Estimated by a model fitted to DFT

At the surrogate HSE06 level, the Mg_Hf-Na_i complex in polar orthorhombic HfO2 (remark: shallow levels aren't counted) shows a ε(+2/+1) referenced to the valence band edge of 0.52 eV.